At the ML-hybrid DFT (HSE06) level, a Hf<sub>i</sub> center in rhombohedral TlBiHfTiO<sub>6</sub> (R3m) (remark: further charges may be stable) shows a transition level above valence band (+1/0) of 3.01 eV. According to ML-r2SCAN+U, monoclinic Fe<sub>5</sub>SiO<sub>8</sub> (P2<sub>1</sub>/c) has an estimated band gap of 0.97 eV. At the ML-r2SCAN with HSE06 band edges level, Fe on Ag's site in Ag3GaAl2Se6 (C2) (remark: further charges may be stable) shows a transition level above valence band (+1/0) of 1.30 eV. According to ML-r2SCAN+rVV10 with HSE06 band edges, Fm-3m ZrN(100) on P-1 CaGe2O5(10-1), fit 3 (remark: this method failed a lab check) has an electron barrier of 0.89 eV.